{"compound": "Ge₂H₄LiO₅P", "space_group": "P1̄, No. 2", "method": "ML-r2SCAN+rVV10", "bandgap pressure coefficient αP [meV/GPa]": 10}